Estimates from a network trained on simulations for materials that may not exist (not first-principles results).

| formula | symmetry | functional | remark | result |
|---|---|---|---|---|
| tetragonal indium molybdenum oxide In2MoO6 | I4_1/acd, no. 142 | ML-r2SCAN and HSE06 | - | ε(0) 22.3 |
| strontium sulfide (100) [Fm-3m]/calcium zirconate (010) [Pnma] | - | ML-r2SCAN+rVV10 with HSE06 band edges | - | valence band discontinuity ΔE_v (positive if higher in SrS) 1.68 eV |
| tin(IV) fluoride (001) [I4/mmm] covered by tantalum disilicide (10-10) [P6_422] | - | ML-r2SCAN+rVV10 | this method failed a lab check | interfacial work of separation 1.81 J/m^2 |
| zinc(0001)/monolayer bismuth selenide contact | - | ML-r2SCAN+rVV10 with HSE06 band edges | this method failed a lab check | n-type SBH -0.78 eV |